| formula | space group | theory | adsorption energy of OH by RPBE [eV] |
|---|---|---|---|
| Mg9Ti9Mn4In3N19 (100) | No. 221 | ML-RPBE | -0.81 |